Approximate values: calculated results with some random noise added.

Next is AgGaSe2 (110)/SnSe2 (0001), where approximate r²SCAN+rVV10 with HSE06 band edges puts the hole barrier from the film into the substrate at about 0.14 eV.
The entry for Bi4O7 (010)/CaMg2Sb2 (0001) records the approximate r²SCAN+rVV10 with HSE06 band edges hole barrier from the film into the substrate as about -1.47 eV.
For a system consisting of Ca2ZnN2 (001)/cubic ZnS (100), the approximate r²SCAN+rVV10 with HSE06 band edges hole barrier from the film into the substrate is about 1.72 eV.
Modelling R-3m B(11-20) on F-43m ZnSe(110) with approximate r²SCAN+rVV10 with HSE06 band edges, one finds that the hole barrier from the film into the substrate is 0.99 eV.
The entry for YCrO3 (110)/MgCN2 (01-12) records the approximate r²SCAN+rVV10 with HSE06 band edges hole barrier from the film into the substrate as -0.5 eV.
Modelling CdZnTe2 (100) [zincblende (110)]/TmNiSb (110) (remark: 4f levels left out) with approximate r²SCAN+rVV10 with HSE06 band edges, one finds that the hole barrier from the film into the substrate is about -1.00 eV.
In the approximate r²SCAN+rVV10 with HSE06 band edges description of InSe (0001) [P-6m2]/hexagonal CdS (10-10), the hole barrier from the film into the substrate is about 0.24 eV.
According to approximate r²SCAN+rVV10 with HSE06 band edges, the hole barrier from the film into the substrate for BiTaO4 (010)/GdScO3 (110) (remark: 4f levels left out) equals about 0.96 eV.
The approximate r²SCAN+rVV10 with HSE06 band edges result for the hole barrier from the film into the substrate of ZnTiO3 (0001)/TlI (010) is -1.98 eV.
Approximate r²SCAN+rVV10 with HSE06 band edges puts the hole barrier from the film into the substrate for Na2Te (111)/CaF2 (111) at 5.21 eV.
